Rough figures, taken from calculations and perturbed at random

| crystal | system | theory | remark | result |
|---|---|---|---|---|
| monoclinic HfO2 | complex of a W atom occupying a Hf site and an extra, interstitial H atom | approximate HSE06 | - | binding energy of the complex formed via W_Hf(0) + H_i(-1) → W_Hf–H_i(-1) -0.12 eV |
| θ-Al2O3 | magnesium substituting for aluminum paired with magnesium on the aluminum site | approximate HSE06 | - | pair binding energy (Mg_Al(-1) + Mg_Al(0) → Mg_Al–Mg_Al(-1)) -0.02 eV |
| 4H-SiC | Cl_C-Sc_Si pair | approximate HSE06 | - | complex binding energy with E_F at the valence band's top 1.92 eV |
| β-Ga2O3 | Be on Ga's site next to a vacancy of Ga | approximate HSE06 | Be_Ga–v_Ga(0) can rearrange into a lower defect; Be_Ga–v_Ga can rearrange into a lower defect; v_Ga(+1) can rearrange into a lower defect; the host may rearrange around v_Ga(+1); v_Ga can rearrange into a lower defect | binding energy (positive if they attract) (Be_Ga(-1) + v_Ga(+1) → Be_Ga–v_Ga(0)) 0.15 eV |